# Approximate values from a learned model for known or invented materials (not calculations)

ScW–a-HfSiO₄ interface by ML-r2SCAN meta-GGA (remark: a learned potential made the glass; this method failed a lab check) => effective gate work function φm,eff 3.74 eV
CrPb–a-Al₂O₃ interface, with 2 O/nm² at the interface by ML-r2SCAN meta-GGA (remark: a learned potential made the glass; this method failed a lab check) => effective gate work function φm,eff 4.49 eV